Estimated by a model fitted to DFT

compound	space group	system	method	remark	result
zincblende AlAs	F-43m	Ni interstitial next to a vacancy on the Al sublattice	ML-predicted HSE06	-	binding energy for neutral pair from neutral constituents (> 0 is attractive) 1.52 eV
rutile (TiO2)	-	Be interstitial next to a Ca-for-Ti substitution	ML-HSE06	shallow levels aren't counted	transition level (0/2+) above Ev 0.47 eV